Calculated results with some random noise added

hafnon, HfSiO4, complex of Si occupying one Hf site and the Al-on-Si substitution at nearest-neighbour separation
functional: approximate HSE06
remark: Al_Si–Si_Hf can rearrange into a lower defect
neutral-state association energy: 1.12 eV